Predictions of a model fitted to DFT for known or invented materials.

[ML-r2SCAN+rVV10] AlGa₃N₄ (010) [wurtzite (11-20)] covered by TaNi₂ (110) (remark: this method failed a lab check): work of separation W_sep = 2.78 J/m^2
[ML-r2SCAN+rVV10] CaZnF₄ (101) covered by TiSb₂ (112) (remark: this method failed a lab check): work of separation W_sep = 1.08 J/m^2
[ML-r2SCAN+rVV10] PtSn₂ (111) covered by Yb (100) (remark: this method failed a lab check): work of separation W_sep = 2.10 J/m^2
[ML-r2SCAN+rVV10] TiSe (101̄0) covered by PdGe (011) (remark: this method failed a lab check): work of separation W_sep = 1.24 J/m^2
[ML-r2SCAN+rVV10] R-3c LaAlO3(01-12) on P21/c As2Se3(010) (remark: this method failed a lab check): work of separation W_sep = 0.86 J/m^2
[ML-r2SCAN+rVV10] SnO (001) covered by NbAu₂ (112̄0) (remark: this method failed a lab check): work of separation W_sep = 1.41 J/m^2
[ML-r2SCAN+rVV10] Cu₂CdGeSe₄ (001) covered by trigonal SiO₂ (011̄1) (remark: this method failed a lab check): work of separation W_sep = 0.72 J/m^2
[ML-r2SCAN+rVV10] MoO₃ (100) covered by GeSe (001) (remark: this method failed a lab check): work of separation W_sep = 0.31 J/m^2